At the ML-hybrid DFT (HSE06) level, TiNiFe2C in P4/mmm, #123 shows a predicted E_g of 0.00 eV.

At the ML model of an optimally tuned hybrid with spin-orbit coupling level, PbSeO3 in P21/m shows a predicted E_g of 4.49 eV.

At the ML-DD-r2SCANH with spin-orbit coupling level, YScTe2Se2 in P21 shows a predicted E_g of 0.94 eV.

According to ML-hybrid DFT (HSE06), NiY16C7S8 in P-1, #2 has a predicted E_g of 0.00 eV.

At the ML-hybrid DFT (HSE06) level, Cd2Sc2Y2Ca5O14 in Cmc21, #36 shows a predicted E_g of 3.00 eV.

At the ML-hybrid DFT (HSE06) level, BaFe2Sn2 in I4/mmm shows a predicted E_g of 0.00 eV.

At the ML-DD-r2SCANH level, ZnCaOSe in Pca21, #29 shows a predicted E_g of 3.89 eV.

At the ML-HSE06+D3 level, InZn3PTe3 in R3m, #160 shows a predicted E_g of 1.63 eV.

At the ML-hybrid DFT (HSE06) level, La3AsN2 in I4/mmm, #139 shows a predicted E_g of 0.19 eV.

According to ML-hybrid DFT (HSE06), Si2Ni2PtS8 in P63mc, #186 has a predicted E_g of 1.44 eV.

At the ML-hybrid DFT (HSE06) level, Be16NiGe16As32 in P1, #1 shows a predicted E_g of 0.89 eV.

According to ML-hybrid DFT (HSE06), YbMn3O8 in P-1 has a predicted E_g of 2.51 eV.

According to ML-hybrid DFT (HSE06), Sr4NaGeSe4 in P-4, #81 has a predicted E_g of 1.34 eV.

At the ML-hybrid DFT (HSE06) level, RuIn7As8O32 in C2/m, #12 shows a predicted E_g of 2.25 eV.

According to ML-hybrid DFT (HSE06), CdAl3NO2F12 in Fmmm, #69 has a predicted E_g of 5.26 eV.

At the ML-hybrid DFT (HSE06) level, InGeSe3 in C2/m, #12 shows a predicted E_g of 1.05 eV.